Estimated by a model fitted to DFT

- R-3m PdCoO2(01-15) on I4/mmm Ca4P2O(001): ML-estimated r²SCAN+rVV10 (remark: this method failed a lab check: work of separation) work of separation W_sep 2.3 J/m^2
- P-31c Ti3O(0001) on P-6m2 LiPd(0001): ML-estimated r²SCAN+rVV10 work of separation W_sep 4.6 J/m^2
- Fm-3m KBr(110) on C2/c LuNbO4(110): ML-estimated r²SCAN+rVV10 work of separation W_sep 0.8 J/m^2
- P63/mmc Co(10-11) on I-42m Cu2CdGeTe4(110): ML-estimated r²SCAN+rVV10 (remark: this method failed a lab check: work of separation) work of separation W_sep 1.9 J/m^2
- I4/mcm Mo2B(211) on Fm-3m Rh(100): ML-estimated r²SCAN+rVV10 work of separation W_sep 5.7 J/m^2
- Fm-3m Al(100) on R-3c IrF3(01-12): ML-estimated r²SCAN+rVV10 (remark: this method failed a lab check: work of separation) work of separation W_sep 2.3 J/m^2
- P42/mnm MoO2(001) on I-42d SiO2(100): ML-estimated r²SCAN+rVV10 (remark: this method failed a lab check: work of separation) work of separation W_sep 1.6 J/m^2
- P-43m Cu3NbSe4(100) on P4/nmm LaSF(101): ML-estimated r²SCAN+rVV10 work of separation W_sep 0.9 J/m^2
- Im-3m Mo(111) on P3121 Se(10-10): ML-estimated r²SCAN+rVV10 (remark: this method failed a lab check: work of separation) work of separation W_sep 3.6 J/m^2
- Fd-3m Ti2C(100) on P-4m2 CdZnTe2(001) [zincblende (100)]: ML-estimated r²SCAN+rVV10 (remark: this method failed a lab check: work of separation) work of separation W_sep 1.7 J/m^2
- Fm-3m Rb2S(111) on Pnma NdGaO3(110): ML-estimated r²SCAN+rVV10 work of separation W_sep 0.9 J/m^2
- Pna21 ZnCl2(010) on F-43m NbFeSb(110): ML-estimated r²SCAN+rVV10 work of separation W_sep 1.2 J/m^2
- V(110) on Ga-ended Ti2GaC(0001) (211 MAX structure): ML-estimated r²SCAN+rVV10 (remark: this method has passed no lab check, and failed one on pairs that react) work of separation W_sep 4 J/m^2
- Im-3m W(100) on Pnma PdGe(101): ML-estimated r²SCAN+rVV10 work of separation W_sep 4 J/m^2
- Fm-3m LaS(100) on I4/mmm MoSi2(001): ML-estimated r²SCAN+rVV10 work of separation W_sep 2 J/m^2
- P4/mbm Mo3B2(110) on P63/mmc C(0001): ML-estimated r²SCAN+rVV10 work of separation W_sep 1 J/m^2
- P63/mmc Be(0001) on Cmcm Nb2B3(111): ML-estimated r²SCAN+rVV10 work of separation W_sep 3.3 J/m^2
- Pm-3m YPt3(110) on Fm-3m CaSe(100): ML-estimated r²SCAN+rVV10 (remark: this method failed a lab check: work of separation) work of separation W_sep 1.6 J/m^2
- Pm-3m TiTc(111) on Fd-3m Mg2GeO4(111): ML-estimated r²SCAN+rVV10 (remark: this method failed a lab check: work of separation) work of separation W_sep 2.4 J/m^2
- I4/mmm TiGa3(101) on Fm-3m Rb2PbCl6(111): ML-estimated r²SCAN+rVV10 (remark: this method failed a lab check: work of separation) work of separation W_sep 2 J/m^2
- Im-3m V(110) on Pn-3m Ag2O(100): ML-estimated r²SCAN+rVV10 (remark: this method failed a lab check: work of separation) work of separation W_sep 5.6 J/m^2
- P-3m1 Sc2C(0001) on P21/c Ca3WO6(10-1): ML-estimated r²SCAN+rVV10 (remark: this method failed a lab check: work of separation) work of separation W_sep 2.6 J/m^2
- P42/mnm RuO2(101) on R-3m B6O(10-11): ML-estimated r²SCAN+rVV10 (remark: this method failed a lab check: work of separation) work of separation W_sep 3.9 J/m^2
- Cmcm ZrGe2(010) on P21/m TiS3(101): ML-estimated r²SCAN+rVV10 (remark: this method failed a lab check: work of separation) work of separation W_sep 2 J/m^2